Values estimated by a neural network for real and hypothetical materials (not simulated directly).

ML-r²SCAN+rVV10 run on amorphous aluminum zirconium barium hafnium oxynitride (Al0.37Zr0.35Ba0.16Hf0.12O0.989N0.444) (remark: a learned potential made the glass) finished: density = 5.26 g/cm³
ML-r²SCAN+rVV10 run on amorphous Se0.51Ga0.4Si0.09 (remark: a learned potential made the glass) finished: density = 4.62 g/cm³
ML-r2SCAN run on amorphous Fe0.75Co0.12B0.1Si0.03 (remark: a learned potential made the glass) finished: density = 7.54 g/cm³
ML-r²SCAN+rVV10 run on amorphous Zr52Al38Si10 oxide (remark: a learned potential made the glass) finished: density = 4.42 g/cm³
ML-r²SCAN+rVV10 run on amorphous Si0.65B0.19P0.16O1.98 (remark: a learned potential made the glass) finished: density = 2.20 g/cm³
ML-r2SCAN run on amorphous Mo78Si12Au10 (remark: a learned potential made the glass) finished: density = 10.27 g/cm³
ML-r²SCAN+rVV10 run on amorphous Zn0.51Ti0.24W0.16Ga0.09O1.6 (remark: a learned potential made the glass) finished: density = 5.47 g/cm³
ML-r²SCAN+rVV10 run on amorphous Sb15Ge25Te60 (remark: a learned potential made the glass) finished: density = 5.66 g/cm³